{"compound": "SnPbF4", "space_group": "P4/mmm, No. 123", "method": "ML-r2SCAN+rVV10", "predicted E_g^SOC [eV]": 3.19}
{"compound": "Ac2U3Ti3Rh2O21", "space_group": "Pbca, No. 61", "method": "ML-HSE06", "predicted E_g^SOC [eV]": 2.51}
{"compound": "Pt6Ge5N2", "space_group": "Pmmn", "method": "ML-r2SCAN", "predicted E_g^SOC [eV]": 0.00}
{"compound": "SrTaIr2", "space_group": "Amm2, No. 38", "method": "ML-r2SCAN", "predicted E_g^SOC [eV]": 0.00}
{"compound": "Ba2Co4Sb3As", "space_group": "P-4m2", "method": "ML-r2SCAN", "predicted E_g^SOC [eV]": 0.00}
{"compound": "Sr3Te2S", "space_group": "Immm, No. 71", "method": "ML-r2SCAN+rVV10", "predicted E_g^SOC [eV]": 1.84}
{"compound": "K10Be4O9", "space_group": "P-1, No. 2", "method": "ML-HSE06", "predicted E_g^SOC [eV]": 3.98}
{"compound": "Cd2InTaO6", "space_group": "C2/m, No. 12", "method": "ML-r2SCAN", "predicted E_g^SOC [eV]": 2.60}